compound  space group  case  functional  remark  (+/0) charge transition level above the VBM [eV]
Fr2LiAs  Cmcm  Te on As's site  ML-DFT-HSE06  further charges may be stable  1.05
Sr₂V₂O₇  C2/m  Liᵢ defect  ML-DD-RSH-CAM  further charges may be stable  4.75
Na4GeO4  P-1  F on O's site  ML-r2SCAN with HSE06 band edges  further charges may be stable  3.63
ZrNiSn  F4̄3m  Eu_Sn defect  ML-DFT-HSE06  further charges may be stable  0.15
Ba₁₂BiSb₇P₁₆  P2₁  V_P defect  ML-DD-RSH-CAM  further charges may be stable  0.87
Tl₂Pt₃Sb₂O₁₂  C2/m  V_Sb defect  ML-r2SCAN+rVV10 with HSE06 band edges  further charges may be stable  0.42
Mg₃ZnO₄  Pm3̄m  Al_Zn defect  ML-r2SCAN with HSE06 band edges  further charges may be stable  4.14
Na6Li2SnO6  P-1  Mg on Li's site  ML-DFT-HSE06  further charges may be stable  3.77
KAlTe2  I-42d  interstitial Te  ML-DFT-HSE06  further charges may be stable  0.39
thallium cerium selenide (Tl2CeSe3)  P21/m  Se-on-Ce antisite  ML-DFT-HSE06  further charges may be stable  0.19
Ti(SeO₃)₂  P2₁/c  Hᵢ defect  ML-DFT-HSE06  further charges may be stable  3.41
ZnF2  P42/mnm  Nd on Zn's site  ML-DFT-HSE06  further charges may be stable; 4f levels left out  6.12
YNbO₄  C2/c  Fe_Nb defect  ML-r2SCAN with HSE06 band edges  further charges may be stable  1.14
ordered Ge₀.₁₂₅Si₀.₈₇₅  #215  Ge-site Gd  ML-r2SCAN with HSE06 band edges  further charges may be stable; 4f levels left out  0.10
MgMoO₄  C2/m  Tb_Mg defect  ML-r2SCAN with HSE06 band edges  further charges may be stable; 4f levels left out  3.86
In7AlAs8  F-43m  Se on As's site  ML-r2SCAN+rVV10 with HSE06 band edges  further charges may be stable  0.69
Ca₂Mg₂GeSi  P4mm  Al_Mg defect  ML-DFT-HSE06  further charges may be stable  0.45
Zn2AuInO4  P63/mmc  F on O's site  ML-r2SCAN with HSE06 band edges  further charges may be stable  1.29
Ca3SeO6  R-3  interstitial H  ML-DD-RSH-CAM  further charges may be stable  4.80
SrLa₂Al₂O₇  I4/mmm  Pm_Sr defect  ML-DFT-HSE06  further charges may be stable; 4f levels left out  4.39
Mg4AlHg2AuS8  Cm  Co on Mg's site  ML-DFT-HSE06  further charges may be stable  0.02
Sr₂CdSb₂  Ibam  Cd_Sb defect  ML-DFT-HSE06  further charges may be stable  0.57
GaF₃  P4/nmm  V_F defect  ML-DD-RSH-CAM  further charges may be stable  8.73
SiO2  P3221  Al on Si's site  ML-r2SCAN with HSE06 band edges  further charges may be stable  0.41
MgBeSnPbSe₄  P3m1  Be_Se defect  ML-r2SCAN+rVV10 with HSE06 band edges  further charges may be stable  0.44
GaInP₂  R3m  Inᵢ defect  ML-r2SCAN with HSE06 band edges  further charges may be stable  1.55
EuClF  P4/nmm  Ta_F defect  ML-DFT-HSE06  further charges may be stable  1.18
TiO₂  P2₁/c  Nb_Ti defect  ML-r2SCAN with HSE06 band edges  further charges may be stable  3.30
SrTe  Fm3̄m  N_Te defect  ML-DFT-HSE06  further charges may be stable  0.54
MgTe₂  Pa3̄  Ba_Te defect  ML-DFT-HSE06  further charges may be stable  0.66
Ca₂Al₂TeSe₃  C2  Zr_Ca defect  ML-DFT-HSE06  further charges may be stable  1.39
SrCuSn₂SbS₃  R3m  Zn_Cu defect  ML-DFT-HSE06  further charges may be stable  0.80